Learned estimates of DFT results for materials that may not exist (not calculations):

When a Cu$_{6}$Sn$_{5}$(110)/SrMg$_{2}$Bi$_{2}$(10-11) Schottky contact, fit 3 is calculated with ML-r²SCAN+rVV10 with HSE06 band edges (remark: this method failed a lab check), the Schottky barrier height for electrons is 0.73 eV.
We ran ML-HSE06 on amorphous Al16Ge12Te43Se29 (remark: a learned potential made the glass) and found that its predicted E$_{g}$ (without band tails) is 1.60 eV.
When the (001) facet of KBS$_{2}$O$_{8}$ (P4/ncc, #130) is calculated with ML-r2SCAN, the surface energy per unit area is 0.23 J/m2.
When Hg-doped Al at 750 K is calculated with ML-r2SCAN, the GB segregation free energy is -0.42 eV.
When glassy Ga$_{42}$Ni$_{9}$Te$_{23}$Se$_{26}$ (at.%) is calculated with ML-r²SCAN with HSE06's shift (remark: a learned potential made the glass; this method failed a lab check), the predicted Tauc gap is 1.26 eV.
We ran ML-r²SCAN+rVV10 on the (0001) facet of In$_{2}$Rb$_{2}$P$_{2}$O (P6$_{3}$/mmc, #194) and found that its ionisation energy is 1.88 eV.
We ran ML-r²SCAN+rVV10 with HSE06 band edges on hexagonal GaN(10-10) on Mg$_{2}$NF(101) and found that its VBM of GaN relative to Mg$_{2}$NF is -0.14 eV.
We ran ML-r²SCAN+rVV10 with HSE06 band edges on the zircon-structured ZrSiO$_{4}$(100)/NiAl(110) interface and found that its Schottky barrier height for electrons is 1.85 eV.
When glassy Al$_{0.68}$Si$_{0.32}$O$_{0.66}$N$_{0.66}$ is calculated with ML-r²SCAN with HSE06's shift (remark: a learned potential made the glass; this method failed a lab check), the predicted Tauc gap is 4.74 eV.
When ReMoCsO$_{7}$ (Cmc2$_{1}$, #36) is calculated with ML-r²SCAN+U, the predicted VBM–CBM gap is 3.04 eV.
We ran ML-r²SCAN+rVV10 on ordered Mg$_{2}$Be$_{3}$Sn$_{0.5}$Ge$_{0.5}$Se$_{6}$ (Pm, #6) and found that its shear modulus of elasticity is 28.8 GPa.
We ran ML-r2SCAN on ordered Sr$_{0.5}$Ca$_{0.5}$Al$_{2}$ (R-3m, #166) and found that its predicted VBM–CBM gap is 0.00 eV.
When the Si$_{1-x}$Ge$_{x}$ (x = 0.96875)–Si$_{1-x}$Ge$_{x}$ (x = 0.75) heterointerface (substrate: Si(110)) is calculated with ML-HSE06 + spin-orbit coupling (remark: this method failed a lab check), the VBM of Si$_{0.03125}$Ge$_{0.96875}$ relative to Si$_{0.25}$Ge$_{0.75}$ is 0.25 eV.
We ran ML-r2SCAN on the (120) facet of AlLaS$_{3}$ (Pna2$_{1}$, #33) and found that its ionisation energy is 5.88 eV.
When Ni vacancy diffusion in Zn$_{5}$Ni$_{7}$ (C2/m, #12) (path: the easiest) is calculated with ML-r²SCAN on a learned potential's paths, the migration barrier E$_{m}$ is 1.07 eV.
When amorphous K45La29Hf26 oxynitride with 26% N is calculated with ML-r²SCAN+rVV10 (remark: a learned potential made the glass), the elastic modulus is 55 GPa.